Surrogate-model predictions

GaN, As substitutional on N neighboring an O interstitial defect
functional: surrogate HSE06 hybrid DFT
binding energy (positive if they attract) (As_N(0) + O_i(0) → As_N–O_i(0)): 0.08 eV

rhombohedral LaAlO3, Br substitutional on O neighboring a Mg substitutional on Al
functional: ML-predicted HSE06 hybrid DFT
binding energy (positive if they attract) (Br_O(+1) + Mg_Al(-1) → Br_O–Mg_Al(0)): 0.41 eV

α-Al2O3 (R-3c), Cl on O's site next to Ge on Al's site
functional: ML-HSE06 hybrid DFT
binding energy (positive if they attract) (Cl_O(+1) + Ge_Al(+1) → Cl_O–Ge_Al(+2)): -0.36 eV

ordered Hf0.5Zr0.5O2 (Pc, #7), Li substitutional on Hf neighboring a Zr antisite on the O site, modeled as an ordered alloy
functional: ML-HSE06 hybrid DFT
binding energy (positive if they attract) (Li_Hf(-3) + Zr_O(+6) → Li_Hf–Zr_O(+3)): 4.99 eV

wurtzite ZnO (P63mc), As on O's site next to N on O's site
functional: ML-HSE06 hybrid DFT
binding energy (positive if they attract) (As_O(+1) + N_O(+1) → As_O–N_O(+2)): 2.05 eV

fluorite CaF2, Al substitutional on Ca neighboring a H interstitial defect
functional: ML-HSE06 hybrid DFT
binding energy (positive if they attract) (Al_Ca(+1) + H_i(+1) → Al_Ca–H_i(+2)): 0.23 eV

zinc-blende GaAs (F-43m), Ca on Ga's site next to In on Ga's site
functional: ML-HSE06 hybrid DFT
binding energy (positive if they attract) (Ca_Ga(-1) + In_Ga(0) → Ca_Ga–In_Ga(-1)): -0.05 eV

low quartz (SiO2), Ge substitutional on Si neighboring a vanadium interstitial defect
functional: ML-predicted HSE06 hybrid DFT
binding energy (positive if they attract) (between neutral defects): 1.18 eV

4H-SiC (P63mc, #186), W substitutional on Si neighboring a Be interstitial defect
functional: estimated HSE06 hybrid DFT
binding energy (positive if they attract) (between neutral defects): 1.14 eV

β-Ga2O3 (C2/m), F on O's site next to O on Ga's site
functional: ML-predicted HSE06 hybrid DFT
binding energy (positive if they attract) (F_O(+1) + O_Ga(-1) → F_O–O_Ga(0)): 1.72 eV

monoclinic ZrO2, Mn substitutional on Zr neighboring a F interstitial defect
functional: ML-estimated HSE06 hybrid DFT
binding energy (positive if they attract) (Mn_Zr(-1) + F_i(-1) → Mn_Zr–F_i(-2)): 0.12 eV

c-In2O3, Zn substitutional on In neighboring a C interstitial defect
functional: ML-predicted HSE06 hybrid DFT
binding energy (positive if they attract) (Zn_In(-1) + C_i(+2) → Zn_In–C_i(+1)): 1.87 eV

baddeleyite-type HfO2, P substitutional on Hf neighboring a Cu interstitial defect
functional: ML-predicted HSE06 hybrid DFT
binding energy (positive if they attract) (P_Hf(+1) + Cu_i(+1) → P_Hf–Cu_i(+2)): 0.74 eV

β-Si3N4, Ta substitutional on Si neighboring a Zn substitutional on Si
functional: ML-estimated HSE06 hybrid DFT
binding energy (positive if they attract) (between neutral defects): 4.09 eV

alpha-quartz GeO2 (P3121, #152), Li substitutional on Ge neighboring a Sr substitutional on Ge
functional: ML-predicted HSE06 hybrid DFT
binding energy (positive if they attract) (Li_Ge(-1) + Sr_Ge(-2) → Li_Ge–Sr_Ge(-3)): 0.7 eV

C-type Y2O3, Zn substitutional on Y neighboring a Li interstitial defect
functional: ML-HSE06 hybrid DFT
binding energy (positive if they attract) (between neutral defects): 5.21 eV

HfSiO4 (I41/amd, #141), La substitutional on Si neighboring a Sn substitutional on Hf
functional: surrogate HSE06 hybrid DFT
binding energy (positive if they attract) (Fermi level at the valence band's top): 0.44 eV

2H-WSe2 (P63/mmc), Ge on W's site next to La on W's site
functional: ML-predicted HSE06 hybrid DFT
binding energy (positive if they attract) (between neutral defects): 0.67 eV

hexagonal La2O3 (P-3m1), Sn on La's site next to Zr on La's site
functional: ML-HSE06 hybrid DFT
binding energy (positive if they attract) (Fermi level at the conduction band's bottom): 0.34 eV

AlN, K substitutional on Al neighboring a N self-interstitial
functional: estimated HSE06 hybrid DFT
binding energy (positive if they attract) (K_Al(+1) + N_i(+2) → K_Al–N_i(+3)): 2.05 eV

Si, Co interstitial defect neighboring a Cr interstitial defect
functional: ML-HSE06 hybrid DFT
binding energy (positive if they attract) (between neutral defects): 0.58 eV

Si2N2O (Cmc21, #36), S substitutional on O neighboring a H interstitial defect
functional: surrogate HSE06 hybrid DFT
binding energy (positive if they attract) (S_O(0) + H_i(-1) → S_O–H_i(-1)): 0.53 eV

MgO, Ba substitutional on Mg neighboring a S substitutional on O
functional: ML-HSE06 hybrid DFT
binding energy (positive if they attract) (Ba_Mg(0) + S_O(0) → Ba_Mg–S_O(0)): 0.21 eV